Estimates, from a fitted model

For each compound: ML-estimated band gap [eV]; ML-estimated melting point T_m [K]; ML-estimated volume per atom [Å^3]; ML-estimated linear thermal expansivity [ppm/°C]; ML-estimated formation enthalpy [eV/atom]
TlTeSe6 | 1.30 639 28.0 20 -0.07
RbK2P | 1.12 878 34.0 39 -0.38
Cr4Pr2O15 | 2.17 1059 14.84 11 -2.27
Cu2Zn0.47Cd0.53SnS4 | 1.39 1217 20.7 9 -0.55
ErH6N2Cl3 (P-1) | 5.53 615 13.66 25 -1.09
Sr2Zn0.8Ga1.2O5 | 4.44 1821 13.62 11 -2.63
SnRb2GeBr6 | 2.09 619 36.3 28 -1.26
ZnC0.4N0.6O3 | 4.50 806 11.27 19 -1.11
Tl2ZnSn2S6 | 2.11 895 26.0 14 -0.57
Mn3CdH6O10 | 2.10 911 8.91 12 -1.44
InTe0.45Se0.55 | 0.83 965 29.8 14 -0.48
GeHgS2 | 2.07 764 23.8 17 -0.34
Rb6Ta0.98V3.02S22 | 1.57 877 26.3 27 -0.93
Pd2HgI4 | 1.63 622 32.2 22 -0.34
Tl1.7Cu0.3TeS3 | 1.31 735 26.7 18 -0.20
Tl2S3 | 1.67 663 25.8 21 -0.24
Cd0.5In2.25Ag0.25Te0.8O3.2 | 1.67 1518 16.84 11 -1.47
GaK3O3 | 4.02 1182 18.10 22 -1.91
MgO6RuTe | 1.32 1431 11.09 7.3 -1.63
AgKSb2Se8 | 1.49 734 27.9 20 -0.31
SrHg3Te4 | 0.74 944 31.9 17 -0.57
RbTa3Bi4O12 | 3.21 1511 14.59 9 -2.19
Te0.95Se0.05 | 0.36 660 33.5 27 -0.02
Fe0.08Al0.92HO2 | 4.09 1303 7.85 8 -2.49
PbS0.97Mo0.03O4 | 4.72 1030 13.64 16 -1.58
Sn2SbI3O2 | 1.74 732 29.5 21 -0.91
EuSm2Se3S | 1.62 1802 26.6 11 -2.25
Li2SiSeO6 | 5.45 1058 10.05 15 -2.02
Cr2Se1.91S1.09 | 0.79 1364 18.30 11 -0.78
Cd0.08Cr2Hg0.92Se4 | 0.74 1334 22.1 8 -0.62
Nd3MgGaSe7 | 2.14 1460 24.9 12 -1.76
FeO2Tl | 2.19 1307 15.91 12 -1.31